Surrogate-model predictions

{"formula": "monoclinic ZrO2", "sg": "P21/c", "case": "Ta on Zr's site next to Zn on Zr's site", "xc": "surrogate HSE", "binding energy Eb (positive means attraction) for (Ta_Zr–Zn_Zr)^{-} formed from Ta_Zr^{+} + Zn_Zr^{2-} [eV]": 0.58}
{"formula": "corundum (alumina)", "case": "C-Be pair (C_O–Be_Al)", "xc": "ML-predicted HSE", "remark": "shallow levels aren't counted", "(+/-) transition level above the valence band [eV]": 3.7}
{"formula": "rhombohedral yttrium oxyfluoride", "case": "interstitial Ti diffusion, 4+ charge state", "xc": "ML-HSE", "migration barrier [eV]": 1.96}
{"formula": "rutile germanium dioxide", "sg": "P42/mnm", "case": "Ni-K pair (Ni_i–K_i)", "xc": "surrogate HSE", "binding energy Eb (positive means attraction) for Fermi energy at mid-gap [eV]": -0.26}
{"formula": "monoclinic gallium oxide", "case": "Cl-Si pair (Cl_i–Si_Ga)", "xc": "ML-HSE", "binding energy Eb (positive means attraction) for neutral pair from neutral constituents [eV]": 1.04}
{"formula": "3C-SiC", "sg": "F-43m", "case": "P on Si's site next to interstitial Cr", "xc": "ML-HSE", "binding energy Eb (positive means attraction) for neutral pair from neutral constituents [eV]": 0.33}
{"formula": "hafnium oxide", "sg": "Pca21", "case": "vacancy-Lu pair (Vac_O–Lu_Hf)", "xc": "ML-HSE", "binding energy Eb (positive means attraction) for Fermi energy at the conduction band edge [eV]": -0.13}
{"formula": "2H-molybdenum disulfide", "case": "Na-P pair (Na_i–P_Mo)", "xc": "estimated HSE", "binding energy Eb (positive means attraction) for neutral pair from neutral constituents [eV]": 1.84}
{"formula": "alpha-gallium nitride", "case": "C-F pair (C_i–F_N)", "xc": "estimated HSE", "remark": "shallow levels aren't counted", "(+/0) donor level above the valence band [eV]": 2.36}
{"formula": "diamond-cubic silicon", "case": "interstitial Y diffusion, 1+ charge state", "xc": "ML-estimated HSE", "migration barrier [eV]": 1.63}
{"formula": "sinoite (disilicon dinitride oxide)", "case": "Cr-Y pair (Cr_i–Y_Si)", "xc": "ML-HSE", "binding energy Eb (positive means attraction) for Fermi energy at the valence band edge [eV]": 0.56}
{"formula": "IGZO", "sg": "P2/m", "case": "F-Mg pair (F_i–Mg_In), ordered alloy", "xc": "ML-predicted HSE", "remark": "shallow levels aren't counted", "(+/0) donor level above the valence band [eV]": 0.51}